# ML estimates for known or invented materials

Within ML-r2SCAN, LaMoN3 (R3c) is found to have an electronic permittivity of 11.7.
Within ML-r2SCAN and PBEsol+U, Th3NpN6 (P42/nmc) is found to have an electronic permittivity of 9.8.
Gd7Mo7O30 (R-3) was studied in ML-HSE06, where its electronic permittivity equals 4.92.
C10H13IO5S (P-1) was studied in ML-r2SCAN, where its electronic permittivity by r2SCAN equals 2.84.
Within ML-r2SCAN, Na2Ca2NdYF12 (P3) is found to have an electronic permittivity by r2SCAN of 2.29.
AgHoO2 (I-42d) was studied in ML-HSE06, where its electronic permittivity equals 3.96.
Ba4Li2Y3LuH8O7 (I4/mmm) was studied in ML-r2SCANh, where its electronic permittivity equals 3.87.
Within ML-r2SCAN, ordered CuGa0.5Al0.5O2 (P-3m1) is found to have an electronic permittivity by r2SCAN of 5.29.